Estimated by a model fitted to DFT

TaRu (110) on top of WN (10-12) | ML-estimated r2SCAN+rVV10 | work of separation: 4.99 J m-2
I4/mmm Pt2Si(112) on P-62m Pd2Ge(10-10) | ML-estimated r2SCAN+rVV10 | work of separation: 2.86 J m-2
Li2PdO2 (011) on top of 4H SiC (10-10) | ML-estimated r2SCAN+rVV10 | work of separation: 1.85 J m-2
Gd3NbO7 (100) on top of CuAlSe2 (110) | ML-estimated r2SCAN+rVV10 | work of separation: 1.19 J m-2
trigonal GeO2 (10-10) on top of SnSb2Te4 (0001) | ML-estimated r2SCAN+rVV10 | work of separation: 0.59 J m-2
Mo3Te4 (10-11) on top of KAlF4 (001) | ML-estimated r2SCAN+rVV10 (remark: this method failed a lab check: work of separation) | work of separation: 0.19 J m-2
Immm V3B4(001) on P4/mmm TaRu(101) | ML-estimated r2SCAN+rVV10 | work of separation: 5.19 J m-2
Bi3Se4 (0001) on top of Ti2InN (0001) | ML-estimated r2SCAN+rVV10 | work of separation: 3.62 J m-2
BaAgSb (0001) on top of ZnSnF6 (01-12) | ML-estimated r2SCAN+rVV10 | work of separation: 0.78 J m-2
LaPd3 (110) on top of LaSn3 (110) | ML-estimated r2SCAN+rVV10 | work of separation: 2.62 J m-2
Pb(111) on KCl(001) (rock salt structure) | ML-estimated r2SCAN+rVV10 (remark: this method failed a lab check: a work of adhesion's change between two substrates) | work of separation: 0.23 J m-2
ZnSnSb2 (110) on top of PbSe (100) | ML-estimated r2SCAN+rVV10 | work of separation: 0.56 J m-2
TaTe2 (20-1) on top of KHoS2 (10-14) | ML-estimated r2SCAN+rVV10 (remark: this method failed a lab check: work of separation) | work of separation: 0.36 J m-2
Cu (100) on top of Cu6Sn5 (001) | ML-estimated r2SCAN+rVV10 | work of separation: 2.58 J m-2
Sr (10-10) on top of RhSi (110) | ML-estimated r2SCAN+rVV10 | work of separation: 2.22 J m-2
RbI (100) on top of KAlF4 (001) | ML-estimated r2SCAN+rVV10 | work of separation: 0.24 J m-2
YH2 (111) on top of LiBr (100) | ML-estimated r2SCAN+rVV10 (remark: this method failed a lab check: work of separation) | work of separation: 0.4 J m-2
SrMg (100) on top of CaHCl (001) | ML-estimated r2SCAN+rVV10 (remark: this method failed a lab check: work of separation) | work of separation: 0.23 J m-2
CoSn2 (101) on top of α-W (110) | ML-estimated r2SCAN+rVV10 | work of separation: 3.48 J m-2
LaMg2 (100) on top of TmNiSb (100) | ML-estimated r2SCAN+rVV10 (remark: this method failed a lab check: work of separation) | work of separation: 2.19 J m-2
InVO4 (011) on top of GaP (110) | ML-estimated r2SCAN+rVV10 | work of separation: 0.73 J m-2
V2C (010) on top of Cr2AlC (0001) | ML-estimated r2SCAN+rVV10 | work of separation: 5.33 J m-2
MgB2 (10-11) on top of SrNiF6 (11-20) | ML-estimated r2SCAN+rVV10 (remark: this method failed a lab check: work of separation) | work of separation: 5.19 J m-2
Pb (111) on top of Mg2Si (110) | ML-estimated r2SCAN+rVV10 (remark: this method failed a lab check: work of separation) | work of separation: 1.01 J m-2
SbI3 (0001) on top of AlP (100) | ML-estimated r2SCAN+rVV10 | work of separation: 0.4 J m-2
trigonal SiO2 (10-11) on top of MgNb2O6 (010) | ML-estimated r2SCAN+rVV10 | work of separation: 2.3 J m-2
B-terminated W2B (001)/Ti (0001) interface | ML-estimated r2SCAN+rVV10 (remark: this method has passed no lab check, and failed one on pairs that react) | work of separation: 5.71 J m-2
LaZn5 (10-10) on top of AlAs (100) | ML-estimated r2SCAN+rVV10 (remark: this method failed a lab check: work of separation) | work of separation: 2.1 J m-2
Nb5N6 (10-10) on top of TiAl3 (101) | ML-estimated r2SCAN+rVV10 | work of separation: 3.56 J m-2
P63/mmc Sc2O2S(0001) on Cmce KO(111) | ML-estimated r2SCAN+rVV10 | work of separation: 0.36 J m-2
ZnO (10-10) on top of BaHI (001) | ML-estimated r2SCAN+rVV10 | work of separation: 0.38 J m-2
Ti-terminated Ti2SnC (0001)/Ga (010) interface | ML-estimated r2SCAN+rVV10 (remark: this method has passed no lab check, and failed one on pairs that react) | work of separation: 3.58 J m-2